orthorhombic FeSb2S4 (space group Pnma)
functional: ML-r2SCAN
average lattice thermal conductivity κ_L at 300 K without isotope scattering (Boltzmann transport equation, r2SCAN): 1.2 W/m·K

cubic In2Ga3Sb2 (space group I23)
functional: ML-r²SCAN+rVV10
formation enthalpy: 0.0 eV/atom

amorphous Si0.42P0.38Ba0.14Ge0.06O2.05
functional: ML-r²SCAN+rVV10
remark: a learned potential made the glass
ΔE_f: -2.7 eV/atom

MgRh2O4(110) with an Ag(111) overlayer
functional: ML-r²SCAN+rVV10 with HSE06 band edges
remark: this method failed a lab check
electron injection barrier: 1.8 eV

orthorhombic AlSi6(221) (space group Cmmm)
functional: ML-PBEsol
surface energy σ: 1.2 J m⁻²

ZnO(10-10) covered by Mg
functional: ML-r²SCAN with HSE06 band edges
remark: this method failed a lab check
electron injection barrier: -0.2 eV

orthorhombic BaCa2Al2B4O12 (space group Pnma)
functional: ML-r2SCAN
remark: without LO-TO splitting
highest optical phonon frequency at Γ: 1421 cm^-1

orthorhombic Ga2Mo30PPtW33(011) (space group Fmmm)
functional: ML-r2SCAN
electron work function: 4.3 eV

crystalline V3AlN4 on amorphous ZrO2
functional: ML-r2SCAN
remark: a learned potential made the glass; this method failed a lab check
gate electrode EWF: 3.7 eV

Al0.6875In0.3125P/GaP0.0625As0.9375 grown on GaAs(001)
functional: ML-HSE06 with spin–orbit coupling
remark: this method failed a lab check
valence band offset ΔE_v (positive if lower in GaAs0.9375P0.0625): -0.8 eV

Ba0.5Sr0.5Hf0.5Sn0.5O3/PbHfO3 grown on LaInO3(001)
functional: an ML model of a dielectric-dependent hybrid with spin–orbit coupling
remark: this method failed a lab check
conduction band offset ΔE_c (positive if lower in Ba0.5Sr0.5Hf0.5Sn0.5O3): -1.8 eV

bilayer AgLuP2Se6
functional: ML-r²SCAN+rVV10
remark: this method failed a lab check
separation work: 0.26 J m⁻²

amorphous Ti0.77Al0.23
functional: ML-r2SCAN
remark: a learned potential made the glass
ΔE_f: -0.1 eV/atom

cubic Hg4Te3S (space group P-43m), diffusion of interstitial mercury, ion charge: 2, path: the easiest
functional: ML-HSE06 on a learned potential's paths
migration barrier: 0.5 eV

amorphous silicon lanthanum aluminum oxynitride (La/(Si+La+Al) = 0.29, Al/(Si+La+Al) = 0.1, N/(N+O) = 0.48)
functional: ML-r²SCAN+rVV10
remark: a learned potential made the glass
mass density (ρ): 4.2 g cm⁻³

tetragonal Ag2MgSnS4 (space group I-4), oxygen substituting for sulfur (O_S)
functional: ML-r²SCAN with HSE06 band edges
remark: further charges may be stable
ε(0/−1) − E_v: 2.1 eV